# Values estimated by a neural network (not calculations)

- film of hexagonal Ti (101̄0) on antiperovskite Na₃OCl (100): ML-r2SCAN+rVV10 with HSE06 band edges (remark: this method failed a lab check) electron barrier 0.00 eV
- film of rock-salt TbAs (100) on monoclinic Pb₂O₃ (101̄): ML-r2SCAN+rVV10 with HSE06 band edges (remark: this method failed a lab check; 4f levels left out) electron barrier 0.34 eV
- film of hexagonal NbN (101̄2) on tetragonal MgSiAs₂ (101): ML-r2SCAN+rVV10 with HSE06 band edges (remark: this method failed a lab check) electron barrier 0.76 eV
- I41md NbAs(001) on I-4 BAsO4(100): ML-r2SCAN+rVV10 with HSE06 band edges (remark: this method failed a lab check) electron barrier 2.13 eV
- Fm-3m Ir(100) on Imma Zn2SnO4(001) [spinel (100)]: ML-r2SCAN+rVV10 with HSE06 band edges (remark: this method failed a lab check) electron barrier 0.45 eV
- film of cubic HoTl (100) on monoclinic HfS₃ (001): ML-r2SCAN+rVV10 with HSE06 band edges (remark: this method failed a lab check; 4f levels left out) electron barrier -0.09 eV
- film of L12 Ni₃Si (111) on rhombohedral KNdTe₂ (101̄4): ML-r2SCAN+rVV10 with HSE06 band edges (remark: this method failed a lab check; 4f levels left out) electron barrier 0.46 eV
- Pm-3m YbIn(110) on R-3c Ga2O3(01-12): ML-r2SCAN+rVV10 with HSE06 band edges (remark: this method failed a lab check) electron barrier 0.54 eV
- Pm-3m HfRu(100) on C2/c SrAl4O7(100): ML-r2SCAN+rVV10 with HSE06 band edges (remark: this method failed a lab check) electron barrier 0.87 eV
- Pnma Ru2Si(100) on I-42d SiO2(101): ML-r2SCAN+rVV10 with HSE06 band edges (remark: this method failed a lab check) electron barrier 3.49 eV
- film of cubic LaMg (100) on monoclinic HfO₂ (101̄): ML-r2SCAN+rVV10 with HSE06 band edges (remark: this method failed a lab check) electron barrier 1.02 eV
- film of cubic HfN (100) on cubic Si (100): ML-r2SCAN+rVV10 with HSE06 band edges (remark: this method failed a lab check) electron barrier 0.82 eV
- Fm-3m Al(111) on Cc Ga2Se3(010): ML-r2SCAN+rVV10 with HSE06 band edges (remark: this method failed a lab check) electron barrier 0.81 eV
- film of fcc Au (100) on rhombohedral KYS₂ (101̄1): ML-r2SCAN+rVV10 with HSE06 band edges (remark: this method failed a lab check) electron barrier 1.25 eV
- Fm-3m Al(111) on F-43m GaAs(110): ML-r2SCAN+rVV10 with HSE06 band edges (remark: this method failed a lab check) electron barrier 0.70 eV
- film of tetragonal TaAs (103) on TiO₂ (101) [P4₂/mnm]: ML-r2SCAN+rVV10 with HSE06 band edges (remark: this method failed a lab check) electron barrier 0.49 eV
- P63/mmc Ti(10-10) on Fm-3m PbSe(100): ML-r2SCAN+rVV10 with HSE06 band edges (remark: this method failed a lab check) electron barrier -0.03 eV
- film of fcc Pt (111) on trigonal CaZn₂P₂ (0001): ML-r2SCAN+rVV10 with HSE06 band edges (remark: this method failed a lab check) electron barrier 0.85 eV
- film of tetragonal Nb₅Se₄ (100) on monoclinic Cu₂SnS₃ (010): ML-r2SCAN+rVV10 with HSE06 band edges (remark: this method failed a lab check) electron barrier 0.01 eV
- film of tetragonal YSi₂ (103) on monoclinic AlNbO₄ (201̄), fit 3: ML-r2SCAN+rVV10 with HSE06 band edges (remark: this method failed a lab check) electron barrier 1.48 eV
- Fd-3m MgCu2(110) on Pnma Sr3SiO(010): ML-r2SCAN+rVV10 with HSE06 band edges (remark: this method failed a lab check) electron barrier 0.75 eV
- film of orthorhombic V₃B₄ (001) on rhombohedral GeSb₂Te₄ (0001): ML-r2SCAN+rVV10 with HSE06 band edges (remark: this method failed a lab check) electron barrier -0.09 eV
- film of cubic TiN (100) on cubic Ge (111), fit 3: ML-r2SCAN+rVV10 with HSE06 band edges (remark: this method failed a lab check) electron barrier 0.90 eV
- film of CsCl-type NdZn (100) on stannite Cu₂CdSnTe₄ (001): ML-r2SCAN+rVV10 with HSE06 band edges (remark: this method failed a lab check; 4f levels left out) electron barrier 0.24 eV